Machine-learning estimates, not calculations

Task: estimate the ML-estimated r2SCAN+rVV10 result for the α-Ta(100)/hexagonal C(0001) interface.
Answer: work per unit area to separate the interface into two free surfaces 1.54 J m-2

Q: What does ML-estimated r2SCAN+rVV10 give for Al(001) on BaWO4(101) (scheelite structure) (remark: this method failed a lab check: a work of adhesion's change between two substrates)?
A: The reversible work per unit area to separate the interface into two free surfaces is 0.57 J m-2.

Q: What does ML-estimated r2SCAN+rVV10 give for the rhombohedral AlF3(10-14)/cubic SiC2N4(110) interface?
A: The work per unit area to separate the interface into two free surfaces is 0.82 J m-2.

Task: estimate the ML-estimated r2SCAN+rVV10 result for the α-Al(100)/cubic ScPt(111) interface.
Answer: work per unit area to separate the interface into two free surfaces 3.04 J m-2

Task: estimate the ML-estimated r2SCAN+rVV10 result for the bcc Cr(111)/cubic Nb3Pt(111) interface.
Answer: work per unit area to separate the interface into two free surfaces 4.43 J m-2

Task: estimate the ML-estimated r2SCAN+rVV10 result for Fm-3m PbS(100) on P-42m AgIn5Se8(001).
Answer: work per unit area to separate the interface into two free surfaces 0.43 J m-2

Q: What does ML-estimated r2SCAN+rVV10 give for the tetragonal NbRu(101)/SnSe(111) (Cmcm) interface (remark: this method failed a lab check: work of separation)?
A: The work per unit area to separate the interface into two free surfaces is 2.54 J m-2.

Q: What does ML-estimated r2SCAN+rVV10 give for C2/m NbSb2(20-1) on C2/m Ga4GeO8(001) (remark: this method failed a lab check: work of separation)?
A: The work per unit area to separate the interface into two free surfaces is 1.11 J m-2.

Task: estimate the ML-estimated r2SCAN+rVV10 result for Fm-3m Co2MnGe(100) on R-3c Zr3O(10-11).
Answer: work per unit area to separate the interface into two free surfaces 4.39 J m-2

Q: What does ML-estimated r2SCAN+rVV10 give for the monoclinic Sr2B2O5(101)/monoclinic TaON(100) interface?
A: The work per unit area to separate the interface into two free surfaces is 0.67 J m-2.

Task: estimate the ML-estimated r2SCAN+rVV10 result for the monoclinic InTaO4(110)/rhombohedral LaAlO3(11-20) interface.
Answer: work per unit area to separate the interface into two free surfaces 1.7 J m-2

Q: What does ML-estimated r2SCAN+rVV10 give for the tetragonal Nb3Si2(100)/B2 YbIn(110) interface?
A: The work per unit area to separate the interface into two free surfaces is 2.49 J m-2.

Q: What does ML-estimated r2SCAN+rVV10 give for N-terminated δ-MoN-structured MoN(11−20) with an Y(0001) overlayer (remark: this method has passed no lab check, and failed one on pairs that react)?
A: The reversible work per unit area to separate the interface into two free surfaces is 3.65 J m-2.

Task: estimate the ML-estimated r2SCAN+rVV10 result for the tetragonal Cr5B3(112)/monoclinic BiVO4(11-1) interface (remark: this method failed a lab check: work of separation).
Answer: work per unit area to separate the interface into two free surfaces 2.19 J m-2

Task: estimate the ML-estimated r2SCAN+rVV10 result for the cubic YB12(111)/trigonal Ti3O(0001) interface.
Answer: work per unit area to separate the interface into two free surfaces 8.75 J m-2

Task: estimate the ML-estimated r2SCAN+rVV10 result for the CsCl-type TbMg(100)/monoclinic SrNb2O6(010) interface (remark: this method failed a lab check: work of separation).
Answer: work per unit area to separate the interface into two free surfaces 2.53 J m-2

Task: estimate the ML-estimated r2SCAN+rVV10 result for the tetragonal MnAl(201)/cubic LiCl(100) interface (remark: this method failed a lab check: work of separation).
Answer: work per unit area to separate the interface into two free surfaces 0.36 J m-2

Q: What does ML-estimated r2SCAN+rVV10 give for Ir(001) on Ta-ended Ta2AlC(0001) (211 MAX structure) (remark: this method has passed no lab check, and failed one on pairs that react)?
A: The reversible work per unit area to separate the interface into two free surfaces is 7.14 J m-2.

Q: What does ML-estimated r2SCAN+rVV10 give for Pnma GeS(100) on Fm-3m Cs2PbCl6(111)?
A: The work per unit area to separate the interface into two free surfaces is 0.29 J m-2.

Task: estimate the ML-estimated r2SCAN+rVV10 result for V(110) on TiB(101) (FeB structure) (remark: this method has passed no lab check, and failed one on pairs that react).
Answer: reversible work per unit area to separate the interface into two free surfaces 5.06 J m-2

Task: estimate the ML-estimated r2SCAN+rVV10 result for the marcasite-type NiSb2(101)/hexagonal LaZn5(0001) interface.
Answer: work per unit area to separate the interface into two free surfaces 1.8 J m-2

Q: What does ML-estimated r2SCAN+rVV10 give for the hexagonal Cr2AlC(0001)/Co2Si-type Ni2Ge(100) interface?
A: The work per unit area to separate the interface into two free surfaces is 4.14 J m-2.

Task: estimate the ML-estimated r2SCAN+rVV10 result for the trigonal SrMg2As2(10-11)/tetragonal TlInSe2(100) interface.
Answer: work per unit area to separate the interface into two free surfaces 0.35 J m-2

Task: estimate the ML-estimated r2SCAN+rVV10 result for Rh(111) on TiAl-ended Ti3AlC(001) (antiperovskite structure) (remark: this method has passed no lab check, and failed one on pairs that react).
Answer: reversible work per unit area to separate the interface into two free surfaces 4.83 J m-2